Estimated by a model fitted to DFT

With estimated r²SCAN+rVV10, we obtain for a monoclinic NbSe3(001)/tetragonal CuGaSe2(101) stack (remark: this method failed a lab check: work of separation) an ideal work of separation (W_sep) of 0.44 J m⁻². Calculations on Pm-3m SrTl(110) on P4/mmm TiAl(110) with estimated r²SCAN+rVV10 yield an ideal work of separation (W_sep) of 1.64 J m⁻². Calculations on a cubic RuSe2(100)/cubic SrZrO3(100) stack with estimated r²SCAN+rVV10 yield an ideal work of separation (W_sep) of 0.73 J m⁻². Calculations on a tetragonal CuAu(101)/tetragonal Mo3B2(110) stack with estimated r²SCAN+rVV10 yield an ideal work of separation (W_sep) of 3.8 J m⁻².